Output of a DFT surrogate

crystal & space group & system & theory & remark & result \\
\hline
ZnSnAs2 & I-42d & interstitial Sn & ML-hybrid DFT (HSE06) & further charges may be stable & (+1/0) donor level above the valence band 0.71 eV \\
Cu2SeAl2S5 & Cm & Al on Se's site & ML-hybrid DFT (HSE06) & further charges may be stable & (+1/0) donor level above the valence band 0.68 eV \\
Pb3Mg3Y2 (0001) & P63/mcm, No. 193 & - & ML-DFT (r2SCAN) & - & work function 3.17 eV \\
Pd2FeY2 (021) & Cmce, No. 64 & - & ML-DFT (r2SCAN) & - & surface energy per unit area 1.33 J m-2 \\
Si0.0625Ge0.9375/gallium arsenide heterostructure on GaAs(001) & - & - & ML-HSE06 with spin–orbit coupling & this method failed a lab check & valence band offset ΔEv (positive if lower in GaAs) 0.53 eV \\
β-Al0.5In0.25Ga1.25O3/β-Al0.75In0.25GaO3 heterostructure on β-Ga2O3(010) & - & - & an ML model of a dielectric-dependent hybrid with spin–orbit coupling & this method failed a lab check & conduction band offset ΔEc (positive if lower in β-Al0.5In0.25Ga1.25O3) 0.29 eV \\
Zr8C2Ru & C2/m, No. 12 & neutral V_Ru, under ruthenium-rich conditions & ML-DFT (r2SCAN) & - & ΔEf 2.96 eV \\
Sn5In36CuNi17Na (010) & P1, No. 1 & - & ML-RPBE & - & E_ads(N) from RPBE 0.88 eV \\